Read every value below as a machine-learned estimate of what the stated method would give, not as a calculation or measurement. Some random noise has been added.

Property: segregation energy; system: a single N interstitial at the junction of NbAl3 and Si (001) (remark: an idealized interface); ML-r2SCAN meta-GGA value: -1.9 eV.
Property: segregation energy (negative when the best interface site is more stable than a site inside the semiconductor); system: the Al_Si substitutional defect sitting between the Ti2Ga3 film and the Si (111) surface (remark: an idealized interface); ML-r2SCAN meta-GGA value: -1.1 eV.
Note that the ML-r2SCAN meta-GGA segregation energy per dopant atom for the Sn-on-Si substitution placed at the Mo3Ga-on-Si (111) interface (remark: an idealized interface) is -0.2 eV.
If ML-r2SCAN meta-GGA is used for substitutional Ge at the interface between Os and Si (111) (remark: an idealized interface), the resulting best-site segregation energy (interface minus semiconductor interior) is about 0.1 eV.
In ML-r2SCAN meta-GGA, the minimum segregation energy (interface minus semiconductor interior, at the most favourable site) associated with a substitutional As atom at the junction of ZrPt3 (relaxed from COD 1522858) and Si (111) (remark: an idealized interface) is -1.02 eV.
The entry for substitutional C on the Si site at the SiGe (110) face beneath a layer of Pt3Si (remark: an idealized interface) records the ML-r2SCAN meta-GGA solute segregation energy (energy with the dopant at its preferred interface site less that with it in the semiconductor) as -0.78 eV.
When an extra Sc atom between lattice sites at the interface of Sr (fcc) on Ge (111) (remark: an idealized interface) is treated with ML-r2SCAN meta-GGA, the interfacial dopant segregation energy is -1.1 eV.
Within ML-r2SCAN meta-GGA, the dopant segregation energy for an extra H atom between lattice sites at an interface site in the HfN/Si (110) stack (remark: an idealized interface) comes to -1.25 eV.
The interface segregation energy (lowest-energy interface site minus semiconductor bulk site) that ML-r2SCAN meta-GGA assigns to Na at an interstitial site at the Si (110) face beneath a layer of YB12 (relaxed from COD 2310102) (remark: an idealized interface) is -1.0 eV.
Density functional theory with ML-r2SCAN meta-GGA puts the interface segregation energy (referenced to the dopant inside the semiconductor, negative if the best interface site attracts it) for the PtSn2/Si (001) interface with a substitutional Te atom (remark: an idealized interface) at about -1.49 eV.
Density functional theory with ML-r2SCAN meta-GGA puts the segregation energy (minimum dopant energy over interface sites minus its energy within the semiconductor) for an interface between Sc5Si3 and Si (111) containing a single Pd interstitial (remark: an idealized interface) at -1.4 eV.
If ML-r2SCAN meta-GGA is used for interstitial Fe at the interface between V3Pd and Si (110) (remark: an idealized interface), the resulting segregation energy (best interface site versus semiconductor bulk, negative values favour pile-up) is about -2.15 eV.
For the Pb/SiGe (001) interface with Cl at an interstitial site (remark: an idealized interface), the interfacial segregation energy (energy at the preferred interface site, taking the semiconductor interior as zero) at the ML-r2SCAN meta-GGA level of theory is -3.9 eV.
In the case of the S_Si substitutional defect at the SiGe (110) face beneath a layer of ErSb (rock salt) (remark: an idealized interface), the best-site segregation energy (interface minus semiconductor interior) from ML-r2SCAN meta-GGA is about -3.5 eV.
Density functional theory with ML-r2SCAN meta-GGA puts the dopant segregation energy (best interface site relative to the semiconductor interior, negative if the interface is preferred) for an interface between VIr3 and Si (111) containing a single Ta interstitial (remark: an idealized interface) at -2.09 eV.
For Co at an interstitial site at the buried interface of Mg (hcp)-covered Si (110) (remark: an idealized interface), we find the ML-r2SCAN meta-GGA segregation energy per atom (most stable interface position minus a position inside the semiconductor) to be -1.3 eV.
The ML-r2SCAN meta-GGA prediction for the segregation energy (final minus initial energy as the dopant leaves the semiconductor interior for the best interface site) of PtTe2 on Si (110) with a substitutional B atom at the interface (remark: an idealized interface) is -0.5 eV.
